Estimated by a model fitted to DFT

Compound	Case	Theory	Result
wurtzite BeO	nearest-neighbor pair of a Ti atom occupying a Be site and a Si_O substitution	estimated HSE06	binding energy (positive if they attract) (Si_O(-2) + Ti_Be(-2) → Si_O–Ti_Be(-4)) 0.46 eV
In0.5Ga0.5As, with In and Ga in alternate (001) planes (the real alloy is mostly random)	Y_In-Zn_Ga complex	ML-HSE06	binding energy for all-neutral constituents -0.02 eV
monoclinic HfO2	nearest-neighbor pair of Nb substituting for Hf and Ag on the Hf site	surrogate HSE06	binding energy for E_F pinned at the conduction band's bottom -0.5 eV
β-Si3N4	first-neighbour pair formed by the Sb_Si substitutional defect and B on the Si sublattice	estimated HSE06	fixed-charge binding energy (q = -2) -0.05 eV